{"formula": "Al2SnTe", "sg": "I-42d", "case": "(116) surface", "xc": "ML-DFT (r2SCAN)", "ionization potential (IP) [eV]": 4.85}